Surrogate-model predictions

1. Pm-3m FeCo(110)/I4/mmm In(101): estimated r2SCAN+rVV10 ideal work of separation 2.5 J/m2